# Properties predicted by machine learning for possibly hypothetical materials

[ML-r2SCAN meta-GGA] Ni3C6InSn2Bi6 (space group P4mm), (110) surface: adsorption energy of H by r2SCAN = -0.46 eV
[ML-RPBE] Ag4AlSc5 (space group P4/mmm), (100) facet: adsorption energy of C by RPBE = 0.96 eV